Surrogate-model predictions

cubic lithium selenide (110)/cubic cesium hexachloroplatinate (110) junction
functional: ML-predicted r2SCAN+rVV10
work of separation: 0.24 J/m²

hexagonal Nb3S4(11-20)/1T-PdTe2(0001) junction
functional: ML-predicted r2SCAN+rVV10
work of separation: 0.59 J/m²

rhombohedral PdCoO2(01-15)/C49 zirconium disilicide (021) junction
functional: ML-predicted r2SCAN+rVV10
work of separation: 3.24 J/m²

cerium(111)/rutile-type silica(100) interface
functional: ML-predicted r2SCAN+rVV10
remark: this method failed a lab check: a work of adhesion's change between two substrates
work of separation: 1.28 J/m²

hexagonal zinc sulfide (0001)A/cubic potassium oxide (111) junction
functional: ML-predicted r2SCAN+rVV10
work of separation: 0.36 J/m²

cubic magnesium sulfide (100)/rhombohedral Ba2NF(10-14) junction
functional: ML-predicted r2SCAN+rVV10
work of separation: 0.74 J/m²

cubic YMg(100)/B2 HoRh(100) junction
functional: ML-predicted r2SCAN+rVV10
work of separation: 3.5 J/m²

P6/mmm ScB2(11-20) on Pm-3m ScAl3(100)
functional: ML-predicted r2SCAN+rVV10
work of separation: 3 J/m²

gold(001)/Ti-terminated titanium aluminum carbide 312 (0001) interface
functional: ML-predicted r2SCAN+rVV10
remark: this method has passed no lab check, and failed one on pairs that react
work of separation: 4.34 J/m²

P4/nmm InBi(001) on Pnma MoGe2(101)
functional: ML-predicted r2SCAN+rVV10
work of separation: 1.33 J/m²

hexagonal nickel antimonide (10-10)/cubic Cu3Au(100) junction
functional: ML-predicted r2SCAN+rVV10
work of separation: 2.13 J/m²

copper(111)/calcium molybdate (001) interface
functional: ML-predicted r2SCAN+rVV10
remark: this method failed a lab check: a work of adhesion's change between two substrates
work of separation: 0.6 J/m²